Estimates for ideal, clean interfaces

1. film of TaRu (101) on Ni₃Si (100): estimated r2SCAN+rVV10 W_sep 5.17 J m⁻²
2. film of hexagonal NbN (101̄0) on PdGe (011): estimated r2SCAN+rVV10 W_sep 1.21 J m⁻²
3. film of Hf₂Te (100) on K₃As (0001): estimated r2SCAN+rVV10 (remark: this method failed a lab check: work of separation) W_sep 0.96 J m⁻²
4. film of TaSi₂ (101̄1) on TiGa₃ (101): estimated r2SCAN+rVV10 W_sep 2.98 J m⁻²
5. film of Re (101̄0) on Ag₃PSe₄ (010): estimated r2SCAN+rVV10 (remark: this method failed a lab check: work of separation) W_sep 2.24 J m⁻²
6. film of Pd (111) on Rb₂Te (111): estimated r2SCAN+rVV10 (remark: this method failed a lab check: work of separation) W_sep 1.01 J m⁻²
7. Im-3m Fe(110) on Fm-3m Pd(111): estimated r2SCAN+rVV10 W_sep 4.4 J m⁻²
8. film of TmTl (110) on TiAl₃ (112): estimated r2SCAN+rVV10 W_sep 2.25 J m⁻²
9. film of Mg (101̄1) on Ir (100): estimated r2SCAN+rVV10 W_sep 4.37 J m⁻²
10. film of HfRu (100) on AlTaO₄ (010): estimated r2SCAN+rVV10 (remark: this method failed a lab check: work of separation) W_sep 3.03 J m⁻²
11. Pd (111) on top of V-ended A15-structured V₃Si (001): estimated r2SCAN+rVV10 (remark: this method has passed no lab check, and failed one on pairs that react) W_sep 4.4 J m⁻²
12. film of LiGa (110) on Fe (100): estimated r2SCAN+rVV10 W_sep 2.9 J m⁻²
13. Fd-3m C(110) on Pmc21 AlGaN2(010) [wurtzite (10-10)]: estimated r2SCAN+rVV10 W_sep 2.38 J m⁻²
14. Pt(001) on NbSi2(0001) (C40 structure): estimated r2SCAN+rVV10 (remark: this method has passed no lab check, and failed one on pairs that react) W_sep 5.02 J m⁻²
15. film of Ta₂GaC (0001) on Sb (0001): estimated r2SCAN+rVV10 W_sep 1.92 J m⁻²
16. film of Lu (0001) on Zr₅Te₄ (100): estimated r2SCAN+rVV10 W_sep 1.44 J m⁻²
17. film of CaWO₄ (001) on CaNb₂O₆ (010): estimated r2SCAN+rVV10 W_sep 1.67 J m⁻²
18. film of Lu (101̄0) on Mg₃BN₃ (101̄0): estimated r2SCAN+rVV10 (remark: this method failed a lab check: work of separation) W_sep 2.32 J m⁻²
19. film of V₂C (010) on Al (111): estimated r2SCAN+rVV10 W_sep 3.57 J m⁻²
20. Pm-3m Ti3InN(100) on Pnma PtGe(011): estimated r2SCAN+rVV10 W_sep 3.02 J m⁻²
21. film of ScTe (101̄0) on MnAl (001): estimated r2SCAN+rVV10 W_sep 1.09 J m⁻²
22. film of TaN (101̄1) (P6̄m2) on NaErS₂ (101̄1): estimated r2SCAN+rVV10 (remark: this method failed a lab check: work of separation) W_sep 1.84 J m⁻²
23. Sc(0001) on Al2O3(100) (β-gallia structure): estimated r2SCAN+rVV10 (remark: this method failed a lab check: a work of adhesion's change between two substrates) W_sep 1.42 J m⁻²
24. film of ScSi (111) on Ta₄N₅ (100): estimated r2SCAN+rVV10 W_sep 2.32 J m⁻²
25. film of Ca₃Ti₂O₇ (100) on CsPbCl₃ (100): estimated r2SCAN+rVV10 W_sep 0.88 J m⁻²
26. C2/m Sr2Ru3O10(10-1) on P4/mmm NbIr(110): estimated r2SCAN+rVV10 W_sep 4.65 J m⁻²
27. film of Ho (101̄1) on YZn (110): estimated r2SCAN+rVV10 W_sep 2.22 J m⁻²
28. film of BaZnO₂ (101̄0) on InVO₄ (010): estimated r2SCAN+rVV10 W_sep 2.03 J m⁻²
29. film of Bi₂Ir₂O₇ (111) on Nb₃Te (111): estimated r2SCAN+rVV10 W_sep 3.89 J m⁻²
30. Pm-3m TiRu(100) on P63cm GdInO3(10-10): estimated r2SCAN+rVV10 (remark: this method failed a lab check: work of separation) W_sep 3.47 J m⁻²
31. film of PdCoO₂ (011̄2) on LaZn₅ (0001): estimated r2SCAN+rVV10 W_sep 2.47 J m⁻²
32. Fm-3m Au(111) on R-3m RbHoS2(0001): estimated r2SCAN+rVV10 (remark: this method failed a lab check: work of separation) W_sep 0.35 J m⁻²